These calculated values have been blurred a little, so none is exact.

Density functional theory with approximate r²SCAN+rVV10 puts the unrelaxed work of adhesion for ML WSi2N4 contacted by Os(10-10) at about 0.33 J/m2.
Q: What is the approximate DFT-r2SCAN unrelaxed W_sep for the IrTi–HfO2 interface (remark: a learned potential made the glass)? A: 3.67 J/m2.
For reference, the approximate DFT-r2SCAN unrelaxed W_sep for the LaTa–Al2O3 interface (remark: a learned potential made the glass) is about 2.70 J/m2.
The short answer is that the approximate r²SCAN+rVV10 unrelaxed work of adhesion for monolayer MoS2 on Ti3C2Cl2 is 0.40 J/m2.
The approximate r²SCAN+rVV10 result for the unrelaxed work of adhesion of ML α-In2Se3 (octahedral In down) contacted by TiN(110) (remark: the sheet didn't stay whole) is about 3.5 J/m2.
System: the crystalline W3TiN4–HfO2 interface, with 4.5 interfacial O atoms per nm² (remark: a learned potential made the glass); functional: approximate DFT-r2SCAN; unrelaxed W_sep: about 4.45 J/m2.
With approximate r²SCAN+rVV10, the unrelaxed work of adhesion for ML MoSe2 contacted by PtTe is 0.2 J/m2.
The approximate DFT-r2SCAN result for the unrelaxed W_sep of the crystalline Nb3Zr–ZrO2 interface, with 2 interfacial O atoms per nm² (remark: a learned potential made the glass) is 2.99 J/m2.
Method: approximate r²SCAN+rVV10; property: unrelaxed work of adhesion; structure: ML InSe contacted by VSe2; value: 0.59 J/m2.
Estimated unrelaxed W_sep for the crystalline Nb3W–ZrO2 interface, with 4.5 interfacial O atoms per nm² (remark: a learned potential made the glass) (approximate DFT-r2SCAN): 3.52 J/m2.
The approximate DFT-r2SCAN unrelaxed W_sep for the crystalline W3TaN4–ZrO2 interface, with 4.5 interfacial O atoms per nm² (remark: a learned potential made the glass) is 4.46 J/m2.
